Hf$_4$CuSi$_4$/aluminum nitride (0001) / ML-r²SCAN / interface energy 2.0 J/m²
Ta$_3$Sn/Cd$_2$SeTe(110) / ML-r²SCAN / interface energy 0.9 J/m²
Au$_3$Zn/InGaP$_2$(001) / ML-r²SCAN / interface energy 0.5 J/m²
Hf$_2$Ga$_3$/gallium arsenide (110) / ML-r²SCAN / interface energy 0.9 J/m²
strontium/CdZnTe$_2$(110) / ML-r²SCAN / interface energy -3.6 J/m²
Zr$_3$Au/gallium phosphide (001) / ML-r²SCAN / interface energy -0.8 J/m²
AuCu on BeTe(001) / ML-r²SCAN / interface energy 0.9 J/m²
IrSn$_2$/zinc selenide (110) / ML-r²SCAN / interface energy 1.0 J/m²
ScSi on c-BN(110) / ML-r²SCAN / interface energy 2.5 J/m²
V$_3$Pt/O-terminated diamond(111) / ML-r²SCAN / interface energy -4.5 J/m²
Fe on diamond(111) / ML-r²SCAN / interface energy 5.1 J/m²
Ti2Pd3 on SiGe(001) / ML-r²SCAN / interface energy 0.1 J/m²
RuZn$_3$/InGaAs$_2$(001) / ML-r²SCAN / interface energy 0.8 J/m²
YSb on InAlP2(110) / ML-r²SCAN / interface energy 0.2 J/m²
ZrCr$_2$/6H-SiC(000$\bar{1}$) / ML-r²SCAN / interface energy 0.5 J/m²
ZrB12 on Si(001) / ML-r²SCAN / interface energy 1.4 J/m²
AuIn$_2$/indium arsenide (001) / ML-r²SCAN / interface energy 0.7 J/m²
TiSi2 on GaN(10-10) / ML-r²SCAN / interface energy 1.2 J/m²
ScIr/silicon(110), with Er segregation / ML-r²SCAN / interface energy 0.0 J/m²
La$_4$Rh$_3$/4H-SiC(0001) / ML-r²SCAN / interface energy 1.4 J/m²
TiAl$_2$/H-terminated diamond(110) / ML-r²SCAN / interface energy 0.9 J/m²
titanium trialuminide/aluminum antimonide (110) / ML-r²SCAN / interface energy 1.3 J/m²
Hf$_2$Pd/gallium antimonide (110) / ML-r²SCAN / interface energy 0.4 J/m²
pentatantalum trisilicide/O-terminated diamond(110) / ML-r²SCAN / interface energy -1.6 J/m²
Ta$_5$Sb$_4$/4H-SiC(0001) / ML-r²SCAN / interface energy 1.9 J/m²
MnCu$_2$Al/SiGe(110) / ML-r²SCAN / interface energy 1.5 J/m²
ditantalum boride/InAlP$_2$(110) / ML-r²SCAN / interface energy 1.2 J/m²
BeCu/6H-SiC(0001) / ML-r²SCAN / interface energy 2.0 J/m²
barium/Cd$_2$SeTe(110) / ML-r²SCAN / interface energy -3.9 J/m²
TaNi$_3$/gallium phosphide (110) / ML-r²SCAN / interface energy 0.9 J/m²
Ta$_2$AlC/indium phosphide (110) / ML-r²SCAN / interface energy 0.5 J/m²
WNi4 on AlGaN2(0001) / ML-r²SCAN / interface energy 2.1 J/m²